A fitted model's guesses for materials that may not exist (not first-principles results)

Task: estimate the ML-r2SCAN+rVV10 result for BL YSe<sub>3</sub> (remark: this method failed a lab check).
Answer: work of separation 0.372 J/m2

Task: estimate the ML-r2SCAN+rVV10 result for BL TiOBr (remark: this method failed a lab check).
Answer: work of separation 0.232 J/m2

Task: estimate the ML-r2SCAN+rVV10 result for BL Ni<sub>2</sub>PTe<sub>2</sub> (remark: this method failed a lab check).
Answer: work of separation 0.361 J/m2

Q: What does ML-r2SCAN+rVV10 give for BL Cr<sub>3</sub>S<sub>4</sub> (remark: this method failed a lab check)?
A: The work of separation is 0.366 J/m2.

Task: estimate the ML-r2SCAN+rVV10 result for BL SiP (remark: this method failed a lab check).
Answer: work of separation 0.255 J/m2

Q: What does ML-r2SCAN+rVV10 give for BL VS<sub>2</sub>Br<sub>2</sub> (remark: this method failed a lab check)?
A: The work of separation is 0.220 J/m2.

Task: estimate the ML-r2SCAN+rVV10 result for BL Ta<sub>3</sub>SnSe<sub>8</sub> (remark: this method failed a lab check).
Answer: work of separation 0.332 J/m2

Q: What does ML-r2SCAN+rVV10 give for BL CuC<sub>2</sub>S<sub>2</sub>O<sub>6</sub>F<sub>6</sub> (remark: this method failed a lab check)?
A: The work of separation is 0.162 J/m2.

Q: What does ML-r2SCAN+rVV10 give for BL AcAgTe<sub>2</sub>Se<sub>6</sub> (remark: this method failed a lab check)?
A: The work of separation is 0.349 J/m2.

Q: What does ML-r2SCAN+rVV10 give for BL Ga<sub>2</sub>Se<sub>5</sub> (remark: this method failed a lab check)?
A: The work of separation is 0.282 J/m2.

Task: estimate the ML-r2SCAN+rVV10 result for 2L 1T-Nb<sub>2</sub>CS<sub>2</sub> (remark: this method failed a lab check).
Answer: work of separation 0.393 J/m2

Q: What does ML-r2SCAN+rVV10 give for BL Bi<sub>2</sub>Se<sub>2</sub>Te (remark: this method failed a lab check)?
A: The work of separation is 0.292 J/m2.

Q: What does ML-r2SCAN+rVV10 give for BL TaCoI<sub>2</sub> (remark: this method failed a lab check)?
A: The work of separation is 0.290 J/m2.

Task: estimate the ML-r2SCAN+rVV10 result for BL VRuTe<sub>4</sub> (remark: this method failed a lab check).
Answer: work of separation 0.383 J/m2

Task: estimate the ML-r2SCAN+rVV10 result for bilayer PtPHO3 (remark: this method failed a lab check).
Answer: work of separation 0.386 J/m2

Task: estimate the ML-r2SCAN+rVV10 result for bilayer LiTa2O4 (remark: this method failed a lab check).
Answer: work of separation 0.415 J/m2